Crystal & Theory & Ideal work of separation (unrelaxed) [J/m²] \\
\hline
graphite contact to Bi₂Se₃ monolayer & ML-r2SCAN+rVV10 & 0.27 \\
Ti(11-20) contact to MoSe₂ monolayer & ML-r2SCAN+rVV10 & 3.27 \\
HfSiS contact to MoSe₂ monolayer & ML-r2SCAN+rVV10 & 0.30 \\
TaN(100) contact to BiOI monolayer & ML-r2SCAN+rVV10 & 0.85 \\